Estimates for ideal, clean interfaces

ML-estimated r2SCAN+rVV10 gives P-43m Cu3NbSe4(100) on I4/mmm Sr3Ti2O7(001) a work of separation of 0.9 J m-2. ML-estimated r2SCAN+rVV10 gives Ir₄Si₅(001) (P2₁/m) deposited on TiSi₂(111) (Fddd) a work of separation of 2.9 J m-2. ML-estimated r2SCAN+rVV10 gives Fm-3m Ir(110) on Pnma SnS(100) (remark: this method failed a lab check: work of separation) a work of separation of 2.5 J m-2. ML-estimated r2SCAN+rVV10 predicts that the interface between Fe(110) and LiGaO₂(100) (remark: this method failed a lab check: a work of adhesion's change between two substrates) has a work of separation of 2 J m-2. ML-estimated r2SCAN+rVV10 gives ZrB₁₂(100) (Fm3̄m) deposited on CaZnF₄(001) (I4₁/a) (remark: this method failed a lab check: work of separation) a work of separation of 1.3 J m-2. ML-estimated r2SCAN+rVV10 gives Sb(0001) (R3̄m) deposited on MoSi₂(110) (I4/mmm) a work of separation of 1.6 J m-2. ML-estimated r2SCAN+rVV10 predicts that MgSb₂O₆(001) (P4₂/mnm) deposited on ZrSe₂(0001) (P3̄m1) has a work of separation of 0.4 J m-2. ML-estimated r2SCAN+rVV10 predicts that NbRu(111) (P4/mmm) deposited on Li₃N(112̄0) (P6/mmm) (remark: this method failed a lab check: work of separation) has a work of separation of 3.1 J m-2. ML-estimated r2SCAN+rVV10 predicts that NiAl(110) on CaMoO4(112) (scheelite structure) (remark: this method failed a lab check: a work of adhesion's change between two substrates) has a work of separation of 0.6 J m-2. ML-estimated r2SCAN+rVV10 predicts that Sn(110) (I4₁/amd) deposited on NbIr(100) (P4/mmm) has a work of separation of 3.4 J m-2. ML-estimated r2SCAN+rVV10 gives Pm-3m LuPd(110) on F-43m AlSb(110) (remark: this method failed a lab check: work of separation) a work of separation of 1.8 J m-2. ML-estimated r2SCAN+rVV10 gives Cmcm ZrSi2(001) on I-42d CuBSe2(110) (remark: this method failed a lab check: work of separation) a work of separation of 1 J m-2. ML-estimated r2SCAN+rVV10 predicts that Fe(110) on Hf-ended HfB2(0001) (aluminium diboride structure) (remark: this method has passed no lab check, and failed one on pairs that react) has a work of separation of 4.9 J m-2. ML-estimated r2SCAN+rVV10 gives ScAl₃(110) (Pm3̄m) deposited on NaF(100) (Fm3̄m) (remark: this method failed a lab check: work of separation) a work of separation of 0.6 J m-2. ML-estimated r2SCAN+rVV10 predicts that HoS(100) (Fm3̄m) deposited on Pd(110) (Fm3̄m) has a work of separation of 3 J m-2. ML-estimated r2SCAN+rVV10 predicts that P63/mmc LiO(0001) on Immm Na2PtO2(011) has a work of separation of 1.8 J m-2. ML-estimated r2SCAN+rVV10 predicts that Ni₃Si(111) (Pm3̄m) deposited on TaGe₂(0001) (P6₂22) has a work of separation of 4.1 J m-2. ML-estimated r2SCAN+rVV10 gives Pnma CaZrO3(100) on Pnma GdScO3(001) a work of separation of 3 J m-2. ML-estimated r2SCAN+rVV10 predicts that TaSb₂(001) (C2/m) deposited on LaSeF(0001) (P6₃/mmc) (remark: this method failed a lab check: work of separation) has a work of separation of 0.6 J m-2. ML-estimated r2SCAN+rVV10 gives Ti₂AlC(0001) (P6₃/mmc) deposited on ZrNi₃(101̄1) (P6₃/mmc) a work of separation of 5.1 J m-2. ML-estimated r2SCAN+rVV10 gives InSe(0001) (R3m) deposited on PtO₂(100) (Pnnm) a work of separation of 0.4 J m-2. ML-estimated r2SCAN+rVV10 predicts that Ta(110) (Im3̄m) deposited on ThN(111) (Fm3̄m) has a work of separation of 3.4 J m-2. ML-estimated r2SCAN+rVV10 predicts that Sb(0001) (R3̄m) deposited on Ag(110) (Fm3̄m) has a work of separation of 1 J m-2. ML-estimated r2SCAN+rVV10 predicts that Pm-3m NdZn(110) on P42/mnm MgF2(110) (remark: this method failed a lab check: work of separation) has a work of separation of 0.8 J m-2.